# ML estimates (not first-principles results)

[an ML model of the study of a defect (r2SCAN, against HSE06's band edges)] NaB3 (#127), germanium-on-boron substitution (remark: further charges may be stable): defect's formation energy in mid-gap, under the growth that favours it = 2.99 eV
[an ML model of the study of a defect (r2SCAN, against HSE06's band edges, with one trapped carrier's self-interaction removed)] BaTm2O4 (#63), neodymium-on-barium substitution (remark: further charges may be stable): defect's formation energy in mid-gap, under the growth that favours it = -1.63 eV
[ML-r2SCAN with HSE06 band edges] LaPdSb (#216), oxygen-on-antimony substitution, growth conditions most conducive to defect formation (remark: further charges may be stable): formation energy with Fermi level in mid gap = 3.45 eV
[ML-r2SCAN+rVV10 with HSE06 band edges] Cu2SiS3 (#44), lanthanum-on-silicon substitution, growth conditions most conducive to defect formation (remark: further charges may be stable): formation energy with Fermi level in mid gap = 2.48 eV
[ML-r2SCAN+rVV10 with HSE06 band edges] MgZnTeSe (R3m), interstitial H, in the growth that favours it most (remark: further charges may be stable): formation energy with Fermi level in mid gap = 1.74 eV
[ML-r2SCAN with HSE06 band edges] Ba7Zr(BO3)6 (#148), lanthanum-on-barium substitution, growth conditions most conducive to defect formation (remark: further charges may be stable): formation energy with Fermi level in mid gap = -0.86 eV
[ML-r2SCAN with HSE06 band edges] BaRa2O3 (P-3m1), N on O's site, in the growth that favours it most (remark: further charges may be stable): formation energy with Fermi level in mid gap = 1.33 eV
[ML-r2SCAN with HSE06 band edges] PbAs2O6 (#162), iodine-on-oxygen substitution, growth conditions most conducive to defect formation (remark: further charges may be stable): formation energy with Fermi level in mid gap = 3.37 eV
[ML-r2SCAN with HSE06 band edges] BaNb2O6 (barium metaniobate) (#55), silver-on-niobium substitution, growth conditions most conducive to defect formation (remark: further charges may be stable): formation energy with Fermi level in mid gap = 2.45 eV
[ML-r2SCAN with HSE06 band edges] SrZnO2 (Pna21), interstitial Zn, in the growth that favours it most (remark: further charges may be stable): formation energy with Fermi level in mid gap = 0.85 eV
[ML-r2SCAN+rVV10 with HSE06 band edges] BiAl2Se4 (#126), fluorine-on-selenium substitution, growth conditions most conducive to defect formation (remark: further charges may be stable): formation energy with Fermi level in mid gap = 1.37 eV
[ML-r2SCAN+rVV10 with HSE06 band edges] HgCd2S3 (#216), vacancy on the cadmium sublattice, growth conditions most conducive to defect formation (remark: further charges may be stable): formation energy with Fermi level in mid gap = 1.94 eV